Estimated by a model fitted to DFT

crystal & method & remark & W$_{sep}$ [J/m²] \\
\hline
Imm2 copper germanium telluride (010)/Ama2 Sr$_{2}$GeSe$_{4}$(100) stack & surrogate r2SCAN+rVV10 & this method failed a lab check: work of separation & 0.47 \\
P6$_{3}$/mmc BaAgSb(10$\bar{1}$2)/Pnma YCuS$_{2}$(100) stack & surrogate r2SCAN+rVV10 & - & 0.62 \\
Fm$\bar{3}$m Co$_{2}$FeAl(111)/Pm$\bar{3}$n trimolybdenum silicide (111) stack & surrogate r2SCAN+rVV10 & - & 5.42 \\
Fm$\bar{3}$m erbium antimonide (100)/R$\bar{3}$m antimony telluride (0001) stack & surrogate r2SCAN+rVV10 & this method failed a lab check: work of separation & 0.45 \\
Cmcm Hf3AlN(010) on Pnma SrCaGe(100) & surrogate r2SCAN+rVV10 & this method failed a lab check: work of separation & 1.64 \\
P6$_{3}$mc zinc oxide (10$\bar{1}$0)/R$\bar{3}$m SrZrN$_{2}$(10$\bar{1}$4) stack & surrogate r2SCAN+rVV10 & - & 1.41 \\
cobalt aluminide (110)/lanthanum phosphate (001) (monazite type) interface & surrogate r2SCAN+rVV10 & this method failed a lab check: a work of adhesion's change between two substrates & 0.94 \\
R3m molybdenum disulfide (0001)/Pbam Bi$_{2}$Al$_{4}$O$_{9}$(100) stack & surrogate r2SCAN+rVV10 & - & 0.17 \\